Estimates from a network trained on simulations for real and hypothetical materials.

NaBaGaS₃ (Pnma, #62), barium-on-sulfur antisite by ML-r²SCAN with HSE06 band edges (remark: further charges may be stable) -> transition level above valence band (0/-1) 2.83 eV
ZrSnF6 (P2/c), S on F's site, in the growth that favours it most by ML-r²SCAN+rVV10 with HSE06 band edges (remark: further charges may be stable) -> formation energy with Fermi level in mid gap 1.92 eV
NaAg (Fm-3m, #225), (100) face by ML-RPBE -> adsorption energy of H by RPBE 0.33 eV
InSe (C2/m), Br on Se's site by ML-HSE06 hybrid DFT (remark: further charges may be stable) -> transition level above valence band (+1/0) 1.60 eV
La₃AsSe₃ (R3c, #161), (01-12) face, from the bulk band edges by ML-HSE06 hybrid DFT -> ionization potential 4.54 eV
Co₂MnSi(110)/YF₃(010) by ML-r²SCAN+rVV10 with HSE06 band edges (remark: this method failed a lab check) -> electron barrier 3.77 eV
CaYScGeSO4 (P-1) by ML-r²SCAN+rVV10 -> electron effective mass 0.93 m_e
BaRa3Zr2Te8 (R3m) by ML-HSE06 hybrid DFT -> predicted band gap 0.81 eV